Surrogate-model predictions

Formula	Functional	Remark	Result
Pm-3m TbMg(100) on P-43m Cu3VS4(100)	surrogate r2SCAN+rVV10	this method failed a lab check: work of separation	separation work 2.64 J/m^2
P-62m Pd2Si(10-10) on Cmcm CaSO4(001)	surrogate r2SCAN+rVV10	this method failed a lab check: work of separation	separation work 0.41 J/m^2
film of Ti5Al2C3(0001) on Pt(111)	surrogate r2SCAN+rVV10	-	separation work 6 J/m^2
film of HfB2(10-11) on SrPd5(0001)	surrogate r2SCAN+rVV10	-	separation work 4.09 J/m^2
film of Cd(10-10) on Si(110)	surrogate r2SCAN+rVV10	this method failed a lab check: work of separation	separation work 1.6 J/m^2
Ru(0001) on Si-ended RuSi(111) (caesium chloride structure)	surrogate r2SCAN+rVV10	this method has passed no lab check, and failed one on pairs that react	ideal work of separation (W_sep) 4.63 J/m^2
film of MoN(10-10) on Rb2HgO2(001)	surrogate r2SCAN+rVV10	this method failed a lab check: work of separation	separation work 0.34 J/m^2
Cmcm BaPd(010) on P21/c Pb2O3(10-1)	surrogate r2SCAN+rVV10	this method failed a lab check: work of separation	separation work 1.84 J/m^2
film of ThP(100) on Rh(111)	surrogate r2SCAN+rVV10	-	separation work 3.61 J/m^2
La(111) coating on diamond-structured C(111)	surrogate r2SCAN+rVV10	this method failed its lab check	ideal work of separation (W_sep) 1.81 J/m^2
Pm-3m Cu3Au(111) on Pm-3m TiTc(100)	surrogate r2SCAN+rVV10	-	separation work 3.39 J/m^2
film of La2BiO2(101) on SrCaGe(101)	surrogate r2SCAN+rVV10	this method failed a lab check: work of separation	separation work 1.35 J/m^2
P4/mmm TiAl(101) on Pm-3m TiIr3(110)	surrogate r2SCAN+rVV10	-	separation work 5.13 J/m^2
film of Re(0001) on CaMoO4(112)	surrogate r2SCAN+rVV10	this method failed a lab check: work of separation	separation work 1.26 J/m^2
Pmmn TaNi3(001) on Im-3m V(110)	surrogate r2SCAN+rVV10	-	separation work 5.15 J/m^2